Estimates from a network trained on simulations for known or invented materials (not calculations):

Task: estimate the ML-DFT-r2SCAN result for the Ca-La-Ga compound CaLa4Ga5 (P4/mmm, #123).
Answer: first (lowest) plasmon energy 12.2 eV

Q: What does ML-DFT-HSE06 give for ZrLa2Sb2S8 (P-1, #2)?
A: The estimated band-gap energy (incl. SOC) is 1.97 eV.

Q: What does ML-DFT-r2SCAN give for the V-Ni-Pt compound V3Ni2Pt (Imma, #74)?
A: The d ln M/d ln V is 7.22.

Task: estimate the ML-DFT-r2SCAN result for the Cr-Pd-Au compound CrPd4Au3 (Pmma, #51).
Answer: bandwidth of hyperbolic dispersion 0.000 eV